Machine-learning estimates, not calculations

I-42d ZnGeP2(110) on C2221 Y3TaO7(100) was studied in ML-r2SCAN+rVV10, where its work of separation per unit area equals 0.94 J/m².